# Values estimated by a neural network for possibly hypothetical materials

[ML-r2SCAN+rVV10] Ca2Hf3Ta3B10 (Pmma): total DOS at the Fermi energy = 0.249 per eV per atom